These calculated values have been blurred a little, so none is exact.

For a nearest-neighbor V_O–Hᵢ pair in cubic scandium sesquioxide (Ia3̄), the binding energy for (V_O-Hᵢ)¹⁻ formed from V_O⁰ + Hᵢ¹⁻ (energy cost of separating the pair) expected from approximate DFT-r2SCAN is about 0.50 eV.
In the case of a nearest-neighbor C_O–F_O pair in hafnium(IV) oxide (Pca2₁), the binding energy for EF = Ev + Eg/2 (energy cost of separating the pair) from approximate DFT-HSE06 is about 0.79 eV.
Applied to a nearest-neighbor V_O–V_Y pair in cubic yttrium sesquioxide, approximate PBE0 gives the binding energy for (V_O-V_Y)¹⁻ formed from V_O²⁺ + V_Y³⁻ (energy cost of separating the pair) as about 3.13 eV.
Turning to S on C's site next to interstitial C in C (Fd-3m) (remark: the host may rearrange around S_C–C_i(0)), the approximate DFT-r2SCAN binding energy for (S_C-Cᵢ)⁰ formed from S_C⁰ + Cᵢ⁰ (energy cost of separating the pair) amounts to 5.78 eV.
In approximate DFT-HSE06, the binding energy for (S_Si-Sn_Si)¹⁺ formed from S_Si¹⁺ + Sn_Si⁰ (energy cost of separating the pair) associated with a nearest-neighbor S_Si–Sn_Si pair in c-elemental silicon is about 0.56 eV.
What does approximate DFT-HSE06 give for the binding energy for (In_Sn-N_O)³⁺ formed from In_Sn¹⁻ + N_O⁴⁺ (energy cost of separating the pair) of a nearest-neighbor In_Sn–N_O pair in rutile tin(IV) oxide (remark: N_O(+4) may not be converged; the host may rearrange around N_O(+4))? about 3.21 eV.
The short answer is that the approximate DFT-r2SCAN binding energy for (Ge_C-V_C)¹⁻ formed from Ge_C⁰ + V_C¹⁻ (energy cost of separating the pair) for Ge on C's site next to a vacancy of C in C (Fd-3m) is 5.90 eV.
Turning to a nearest-neighbor N_O–Sc_Hf pair in ferroelectric orthorhombic hafnium(IV) oxide, the approximate PBE0 binding energy for (N_O-Sc_Hf)³⁺ formed from N_O⁴⁺ + Sc_Hf¹⁻ (energy cost of separating the pair) amounts to 1.47 eV.
For a nearest-neighbor N_Ge–Si_Ge pair in diamond-cubic germanium (Fd3̄m), we find the approximate DFT-r2SCAN binding energy for (N_Ge-Si_Ge)⁰ formed from N_Ge⁰ + Si_Ge⁰ (energy cost of separating the pair) to be 0.17 eV.
Evaluating the binding energy for EF = Ev + Eg/2 (energy cost of separating the pair) for a nearest-neighbor N_O–V_O pair in cubic scandium sesquioxide (Ia3̄) with approximate DFT-HSE06 gives about 0.94 eV.
Using approximate DFT-HSE06, we find that the binding energy for (Sn_In-Zn_Ga)¹⁺ formed from Sn_In¹⁺ + Zn_Ga⁰ (energy cost of separating the pair) for a nearest-neighbor Sn_In–Zn_Ga pair in indium gallium zinc oxide (P2/m, chemically ordered alloy) is about 0.3 eV.
For a nearest-neighbor Li_Al–Y_Al pair in 2H-aluminium nitride, the binding energy for (Li_Al-Y_Al)²⁻ formed from Li_Al²⁻ + Y_Al⁰ (energy cost of separating the pair) expected from approximate DFT-HSE06 is 0.05 eV.
